Machine-learning estimates for materials that may not exist.

CdCa2N2 [P-3m1], interstitial H by ML-DD-RSH-CAM (remark: further charges may be stable) → E(+/0) - E_VBM 1.99 eV
SmRb3Sb2 [#49], antimony vacancy by ML-DD-RSH-CAM (remark: further charges may be stable; 4f levels left out) → E(+/0) - E_VBM 1.69 eV
MgEr2Se4 spinel, selenium interstitial by ML-HSE06 hybrid DFT (remark: further charges may be stable; 4f levels left out) → E(+/0) - E_VBM 0.34 eV
Zr3Sr2O8 [#12], chlorine atom occupying an oxygen lattice site by ML-r²SCAN with HSE06 band edges (remark: further charges may be stable) → E(+/0) - E_VBM 4.80 eV
Ir2BiGa5S12 [#11], sulfur-on-iridium antisite by ML-HSE06 hybrid DFT (remark: further charges may be stable) → E(+/0) - E_VBM 0.51 eV
In2GeSe [#122], gold atom occupying an indium lattice site by ML-r²SCAN+rVV10 with HSE06 band edges (remark: further charges may be stable) → E(+/0) - E_VBM 0.11 eV
double perovskite YSr2SbO6, silver atom occupying an oxygen lattice site by ML-DD-RSH-CAM (remark: further charges may be stable) → E(+/0) - E_VBM 4.92 eV
BeBa2O3 [#2], oxygen vacancy by ML-DD-RSH-CAM (remark: further charges may be stable) → E(+/0) - E_VBM 4.67 eV